Estimated by a model fitted to DFT

| Crystal | Space group | Case | Theory | Remark | Result |
|---|---|---|---|---|---|
| baddeleyite (zirconium(IV) oxide) | - | missing Zr atom complexed with interstitial Cr | ML-predicted HSE06 | - | binding energy E_b ((v_Zr–Cr_i)^{+} formed from v_Zr^{-} + Cr_i^{2+}, positive = bound) 3.98 eV |
| bixbyite yttrium sesquioxide | Ia-3 | P interstitial migration, 5+ charge state | ML-predicted r2SCAN | - | migration barrier 2.98 eV |
| zirconium(IV) silicate (ZrSiO4) | I41/amd | As-on-O substitution complexed with interstitial K | estimated HSE06 | - | binding energy E_b (neutral defects, positive = bound) 4.05 eV |
| TaN | P-6m2 | As migration by the vacancy mechanism, WC-type, on Ta's site, paired with a vacancy of Ta | ML-r2SCAN | - | migration barrier 3.39 eV |
| monoclinic gallium sesquioxide | - | Mo-on-Ga substitution complexed with a Zn-on-Ga substitution | ML-estimated HSE06 | shallow levels aren't counted | donor ionization energy (0/+) 1.7 eV |
| diamond-cubic carbon | Fd-3m | Ag interstitial migration, 1+ charge state | ML-estimated r2SCAN | - | migration barrier 2.38 eV |
| w-aluminium nitride | - | Al interstitial complexed with interstitial Fe | estimated HSE06 | - | binding energy E_b (n-type limit, E_F = E_c, positive = bound) 1.29 eV |
| TiO2 | I41/amd | As migration by the interstitial mechanism, anatase, charge -1 | surrogate r2SCAN | - | migration barrier 1.09 eV |
| alpha-aluminum(III) oxide | - | Hf-on-Al substitution complexed with interstitial Cr | ML-predicted HSE06 | shallow levels aren't counted | ε(0/+) − E_v 6.31 eV |
| 2H-moly disulfide | - | Y-on-Mo substitution complexed with interstitial Fe | ML-estimated HSE06 | - | binding energy E_b ((Y_Mo–Fe_i)^{-} formed from Y_Mo^{2-} + Fe_i^{+}, positive = bound) 1.15 eV |
| hexagonal lanthanum sesquioxide | P-3m1 | W-on-La substitution complexed with interstitial Li | surrogate HSE06 | - | binding energy E_b ((W_La–Li_i)^{3+} formed from W_La^{2+} + Li_i^{+}, positive = bound) 0.14 eV |
| rutile SnO2 | P42/mnm | Cd on Sn's site next to Si on Sn's site | ML-estimated HSE06 | shallow levels aren't counted | acceptor ionization energy (-/0) 0.99 eV |
| zinc-blende ZnS | F-43m | Hf-on-Zn substitution complexed with a P-on-S substitution | surrogate HSE06 | shallow levels aren't counted | acceptor ionization energy (-/0) 3.09 eV |
| baddeleyite-type hafnium(IV) oxide | - | K-on-Hf substitution complexed with a S-on-O substitution | ML-estimated HSE06 | - | binding energy E_b ((K_Hf–S_O)^{+} formed from K_Hf^{-} + S_O^{2+}, positive = bound) 4.12 eV |
| rutile germanium(IV) oxide | P42/mnm | Sb interstitial migration, 5+ charge state | ML-predicted r2SCAN | - | migration barrier 1.92 eV |
| wurtzite gallium mononitride | P63mc | Si-on-Ga substitution complexed with a missing Ga atom | ML-predicted HSE06 | shallow levels aren't counted | ε(2-/-) − E_v 1.88 eV |
| α-quartz silicon(IV) oxide | P3221 | Ca-on-Si substitution complexed with a Fe-on-Si substitution | estimated HSE06 | shallow levels aren't counted | ε(3-/2-) − E_v 4.91 eV |
| 2H-tungsten(IV) selenide | P63/mmc | Ge-on-W substitution complexed with a Mo-on-W substitution | surrogate HSE06 | shallow levels aren't counted | acceptor ionization energy (-/0) 0.38 eV |
| cubic gallium monophosphide | - | Mg-on-Ga substitution complexed with interstitial Co | estimated HSE06 | - | binding energy E_b (p-type limit, E_F = E_v, positive = bound) 0.63 eV |
| zinc telluride (ZnTe) | F-43m | B-on-Zn substitution complexed with an O-on-Te substitution | estimated HSE06 | shallow levels aren't counted | E_c − ε(-/+) 0.33 eV |
| tetragonal strontium titanium trioxide | I4/mcm | Mg-on-Sr substitution complexed with a Sc-on-Ti substitution | ML-predicted HSE06 | shallow levels aren't counted | E_c − ε(-/0) 2.91 eV |
| sphalerite zinc monoselenide | - | Hf-on-Zn substitution complexed with a missing Se atom | ML-estimated HSE06 | - | binding energy E_b (neutral defects, positive = bound) 1.66 eV |
| HfZrO4 | Pc | C on Zr's site next to F on O's site, an ordered alloy | surrogate HSE06 | shallow levels aren't counted | ε(5-/3-) − E_v 5.11 eV |
| hexagonal boron nitride | P63/mmc | Cu interstitial migration, 2+ charge state | estimated r2SCAN | - | migration barrier 0.29 eV |